Values estimated by a neural network for possibly hypothetical materials (not simulated directly):

We ran an ML model of a dielectric-dependent hybrid+SOC on Sr0.5Pb0.5ZrO3/PbSnO3 on Ba0.5Pb0.5SnO3(001) (remark: this method failed a lab check) and found that its hole barrier from the first layer into the second is 0.32 eV.
When the trigonal CaMg₂Bi₂(0001)/cubic RbI(100) interface is calculated with ML-r2SCAN+rVV10 with HSE06 band edges, the valence offset (film less substrate) is 3.65 eV.
When a missing O atom in C₆H₁₀O₂S [#62] (in the growth that favours it most) is calculated with ML-r2SCAN+rVV10 with HSE06 band edges (remark: further charges may be stable), the formation energy with Fermi level in mid gap is 0.67 eV.
When the a-Nb₀.₉Hf₀.₁O₂.₄₅/1L WS₂ interface is calculated with ML-r2SCAN with hybrid band edges (remark: a learned potential made the glass; this method failed a lab check), the electron barrier is 0.00 eV.
When the Cu host with Fe solute at T = 400 K is calculated with ML-r2SCAN, the free energy of segregation to grain boundaries is -0.16 eV.
We ran ML-r2SCAN+rVV10 with HSE06 band edges on the GaSe(0001) (P6₃/mmc)/orthorhombic P(010) interface and found that its valence offset (film less substrate) is -0.90 eV.
We ran ML-HSE06 on a (101̄)-oriented F28 In1 K11 Zn8 surface [#12] (from the bulk band edges) and found that its ionization potential is 5.63 eV.
We ran ML-r2SCAN on Ni2 Sr1 Zn2 [#139] and found that its plasma frequency is 4.27 eV.
When a dilute Ba solute in Cu is calculated with ML-r2SCAN, the heat of solution from its element is 4.31 eV.
When C₁₀H₁₂N₄O₄ [#4] is calculated with ML-r2SCAN+rVV10, the predicted band gap is 3.46 eV.
When Ta3Re2Sb2 [I4/mmm] is calculated with ML-r2SCAN, the shear modulus is 38.8 GPa.
We ran ML-r2SCAN on Hf4Mo2C3P3 [C2/c] and found that its plasma frequency is 2.53 eV.
When a GaAsP (P content 12.5%)/GaAsP (P content 87.5%) heterostructure, strained to GaAs (001) is calculated with ML-HSE06+SOC (remark: this method failed a lab check), the electron barrier from the first layer into the second is 0.01 eV.
When the (110) surface of TiTaN2 [P4/mmm] is calculated with ML-r2SCAN, the surface energy is 1.40 J/m².
When the cubic AgBr(100)/rhombohedral KLaO₂(101̄4) interface is calculated with ML-r2SCAN+rVV10 with HSE06 band edges, the valence offset (film less substrate) is 0.72 eV.
We ran ML-r2SCAN on a neutral missing Ag atom in Ag1 P1 Pt5 [#123] (Ag-rich) and found that its formation energy is 0.99 eV.